# Approximate values from a learned model for materials that may not exist (not calculations)

[ML-DFT-HSE06] Ba2InGaO5 (space group Imma), Co_Ga center (remark: further charges may be stable): (0/-1) thermodynamic transition level above the valence band edge = 1.83 eV